Read every value below as a machine-learned estimate of what the stated method would give, not as a calculation or measurement. Some random noise has been added.

System: a layer of Pb(111) on a substrate of V-terminated V2AlC(0001) with H at 1.00 monolayer coverage sandwiched between them (remark: this method has passed no lab check, and failed one on pairs that react); functional: surrogate r2SCAN+rVV10; work of separation (relaxed separated slabs minus the joined interface, per unit area, with the impurity on its preferred side): about 1.2 J m-2.
Applied to a substitutional P atom at an interface site in the Hf/Si(110) stack (remark: an idealized interface), surrogate r²SCAN gives the bulk-to-interface segregation energy as about -1.3 eV.
Surrogate r²SCAN puts the best-site segregation energy (interface minus semiconductor interior) for the TiPt8 (relaxed from COD 1522696)/Si(110) interface with a single Te atom replacing Si (remark: an idealized interface) at -1.0 eV.
Q: What is the surrogate HSE06 binding energy Eb for neutral pair from neutral constituents (energy cost of separating the pair) for a nearest-neighbor Ta_{Ge}–Na_{i} pair in zinc-blende Si0.5Ge0.5 (F-43m, #216, ordered arrangement of the alloy atoms)? A: 0.8 eV.
When a layer of Al(111) on a substrate of B-terminated TaB2(0001) with an amount of B equivalent to 1/3 ML sandwiched between them (remark: not checked against measurements) is treated with surrogate r²SCAN, the relaxed interfacial work of separation is 1.9 J m-2.
We report the surrogate HSE06 E_bind (neutral pair from neutral constituents, energy cost of separating the pair) for a substitutional nickel impurity at the tungsten site adjacent to a substitutional strontium impurity at the tungsten site (NiW–SrW) in 2H-tungsten diselenide (P63/mmc) as 0.7 eV.
We consider a vacancy of As next to P on As's site in zinc-blende AlAs (F-43m), for which the surrogate HSE06 binding energy (positive if they attract) (between neutral defects) is 0.60 eV.
The value we adopt for the surrogate r²SCAN work of separation (relaxed separated slabs minus the joined interface, per unit area, with the impurity on its preferred side) of Pt(111) bonded to IrO2(110) with 0.25 ML of F in between (remark: not checked against measurements) is about 0.85 J m-2.
As for an extra vanadium atom between lattice sites bound to a vacant site bordered by four Al in substitutional positions in diamond cubic Si (Fd-3m), the sequential binding energy (energy with which the preformed neutral cluster holds one further neutral interstitial) with surrogate HSE06 comes out at 2.0 eV.
Evaluating the association energy (neutral defects, energy released on pairing) for interstitial Cr next to interstitial Sc in diamond cubic Si (Fd-3m) with surrogate HSE06 gives 0.8 eV.
Question: For a single Ca atom replacing Mo adjacent to a vacancy left by a missing Mo atom in single-layer MoSe2, what is the neutral binding energy (referenced to the two isolated neutral defects, positive if pairing is favoured) in surrogate HSE06? Answer: 1.2 eV.
